Throughout this document, values are a machine-learned model's estimates of what the named functional would produce, not calculations or measurements. Some random noise has been added.

The surrogate r²SCAN+rVV10 result for the relaxed interfacial work of separation of the Pd(111)/TiN(001) interface with N at 6.7 atoms per nm² (remark: this method has passed no lab check, and failed one on pairs that react) is 2.0 J m⁻².
Within surrogate hybrid DFT (HSE06), the binding energy (neutral defects, positive if bound) for Li on Ga's site next to Zr on Ga's site in CuAu-I ordered InGaAs2 (P-4m2, an ordered alloy) comes to 1.5 eV.
For a tungsten–scandium defect pair (W_i–Sc_Cd) in cubic CdTe, the binding energy (positive if they attract) (between neutral defects) expected from surrogate hybrid DFT (HSE06) is 0.95 eV.
The surrogate DFT (r2SCAN) data give the interfacial segregation energy for substitutional C on the Si site at the boundary between SiGe(110) and a film of ZrPt3 (remark: an idealized interface) as 0.1 eV.
[surrogate hybrid DFT (HSE06)] The pairing energy (positive means attraction) for neutral pair from neutral constituents for Sr on Si's site next to interstitial Sc in zinc-blende SiGe (F-43m, an ordered alloy) is 2.7 eV.
For the complex binding energy (isolated defects minus complex) for neutral defects of the Sb<sub>P</sub>–Nb<sub>i</sub> center in InP, surrogate hybrid DFT (HSE06) yields 0.20 eV.
Applied to one Ti atom in an interstitial position at the interface of Ge(110) with an overlayer of Co (remark: an idealized interface), surrogate DFT (r2SCAN) gives the dopant segregation energy (positive if the dopant prefers the semiconductor interior to every interface site) as -3.63 eV.
The binding energy E_b (neutral pair from neutral constituents, > 0 is attractive) that surrogate hybrid DFT (HSE06) assigns to a pair made of interstitial platinum and interstitial titanium (Ptᵢ–Tiᵢ) in α-germanium is 0.9 eV.
The surrogate DFT (r2SCAN) prediction for the segregation energy per atom (most stable interface position minus a position inside the semiconductor) of one Be atom in place of a host Ge atom placed at the Na-on-Ge(111) interface (remark: an idealized interface) is about -0.5 eV.
The surrogate hybrid DFT (HSE06) result for the association energy (positive if bound) for neutral pair from neutral constituents of a Se-on-As substitution next to a Mn-on-In substitution in CuAu-type In₀.₅Ga₀.₅As (atomically ordered alloy) is 0.25 eV.
In this work, the binding energy of the complex (neutral defects, isolated defects minus complex) for Li on Ca's site next to Mo on Ca's site in CaF2 (Fm-3m) at the surrogate hybrid DFT (HSE06) level is 6.97 eV.
